Surrogate-model predictions

ML-r2SCAN+rVV10 predicts that the PtCoO2 (01-12) [R-3m]/zinc (0001) [P63/mmc] interface has a work of separation of 1.6 J/m².
ML-r2SCAN+rVV10 predicts that the hafnium (0001) [P63/mmc]/copper aluminum oxide (11-20) [R-3m] interface (remark: this method failed a lab check: work of separation) has a work of separation of 2.32 J/m².
ML-r2SCAN+rVV10 gives the silver subfluoride (01-11) [P-3m1]/ruthenium diantimonide (010) [Pnnm] interface (remark: this method failed a lab check: work of separation) a work of separation of 1.23 J/m².
ML-r2SCAN+rVV10 predicts that the SrTl (110) [Pm-3m]/copper aluminum disulfide (101) [I-42d] interface (remark: this method failed a lab check: work of separation) has a work of separation of 1.25 J/m².
ML-r2SCAN+rVV10 gives P6322 Ni3N(0001) on P4/nmm LaCuOSe(100) (remark: this method failed a lab check: work of separation) a work of separation of 1.83 J/m².
ML-r2SCAN+rVV10 gives the divanadium carbide (010) [Pbcn]/SrGeTeO6 (0001) [P312] interface (remark: this method failed a lab check: work of separation) a work of separation of 1.16 J/m².
ML-r2SCAN+rVV10 predicts that the zirconia (101) [P42/nmc]/silicon carbide (111)B [F-43m] interface has a work of separation of 2.25 J/m².
ML-r2SCAN+rVV10 gives the arsenic trisulfide (010) [P21/c]/BaMg2P2 (0001) [P-3m1] interface a work of separation of 0.51 J/m².
ML-r2SCAN+rVV10 predicts that the zirconium disilicide (001) [Cmcm]/BaMg2P2 (0001) [P-3m1] interface (remark: this method failed a lab check: work of separation) has a work of separation of 1.02 J/m².
ML-r2SCAN+rVV10 predicts that the trichromium silicide (111) [Pm-3n]/AlInN2 (010) [Pmc21] [wurtzite (10-10)] interface (remark: this method failed a lab check: work of separation) has a work of separation of 3.8 J/m².
ML-r2SCAN+rVV10 predicts that the ruthenium (0001) [P63/mmc]/Mo3Ga (100) [Pm-3n] interface has a work of separation of 4.94 J/m².
ML-r2SCAN+rVV10 predicts that the HgIn (01-12) [R-3m]/Gd3NbO7 (010) [Cmcm] interface (remark: this method failed a lab check: work of separation) has a work of separation of 0.6 J/m².
ML-r2SCAN+rVV10 gives the PdCoO2 (01-12) [R-3m]/magnesium (0001) [P63/mmc] interface a work of separation of 2.47 J/m².
ML-r2SCAN+rVV10 predicts that the technetium (10-10) [P63/mmc]/lutetium (10-10) [P63/mmc] interface has a work of separation of 4.16 J/m².
ML-r2SCAN+rVV10 predicts that the tantalum iridium telluride (001) [Pmn21]/CaAg (001) [Cmcm] interface has a work of separation of 1.04 J/m².
ML-r2SCAN+rVV10 predicts that the iridium oxide (110) [P42/mnm]/tantalum monoboride (010) [Cmcm] interface has a work of separation of 5.26 J/m².
ML-r2SCAN+rVV10 predicts that the Mo-ended A15-type trimolybdenum silicide (001)/strontium (111) interface (remark: this method has passed no lab check, and failed one on pairs that react) has a work of separation of 1.93 J/m².
ML-r2SCAN+rVV10 predicts that the magnesium iodide (0001) [P-3m1]/aluminum fluoride (01-12) [R-3c] interface has a work of separation of 0.18 J/m².
ML-r2SCAN+rVV10 gives the KNdTe2 (0001) [R-3m]/tellurium dioxide (110) [P41212] interface a work of separation of 0.99 J/m².
ML-r2SCAN+rVV10 predicts that the cadmium selenide (10-10) [P63mc]/cadmium sulfide (111)B [F-43m] interface has a work of separation of 0.72 J/m².
ML-r2SCAN+rVV10 gives P63/mmc Nb4AlC3(0001) on Fd-3m HfMo2(110) a work of separation of 4.47 J/m².
ML-r2SCAN+rVV10 gives the La3TaO7 (110) [Cmcm]/KLaO2 (0001) [R-3m] interface a work of separation of 0.52 J/m².
ML-r2SCAN+rVV10 gives Fm-3m Rh(111) on Cmc21 Zn2PN3(100) (remark: this method failed a lab check: work of separation) a work of separation of 2 J/m².
ML-r2SCAN+rVV10 gives the SmSI (0001) [R-3m]/Sm2O2Se (01-11) [P-3m1] interface a work of separation of 0.24 J/m².
ML-r2SCAN+rVV10 gives Pm-3m SrTl(110) on Cmcm TlI(001) (remark: this method failed a lab check: work of separation) a work of separation of 0.71 J/m².
ML-r2SCAN+rVV10 gives the KLaTe2 (0001) [R-3m]/cadmium telluride (111)A [F-43m] interface a work of separation of 0.39 J/m².
ML-r2SCAN+rVV10 gives the Ta2Se (001) [P4/nmm]/cadmium telluride (100) [F-43m] interface (remark: this method failed a lab check: work of separation) a work of separation of 0.36 J/m².
ML-r2SCAN+rVV10 predicts that the titanium nitride (100) [Fm-3m]/molybdenum monocarbide (11-20) [P-6m2] interface has a work of separation of 2.35 J/m².
ML-r2SCAN+rVV10 gives the silver (111) [Fm-3m]/lithium fluoride (100) [Fm-3m] interface (remark: this method failed a lab check: work of separation) a work of separation of 0.33 J/m².
ML-r2SCAN+rVV10 gives Fddd Ag2SO4(001) on Pnma LaYO3(110) a work of separation of 1.45 J/m².
ML-r2SCAN+rVV10 gives the potassium bromate (11-20) [R3m]/Cu2HgGeS4 (110) [I-42m] interface a work of separation of 0.54 J/m².
ML-r2SCAN+rVV10 gives the cobalt (10-10) [P63/mmc]/RbLaO2 (0001) [R-3m] interface (remark: this method failed a lab check: work of separation) a work of separation of 0.49 J/m².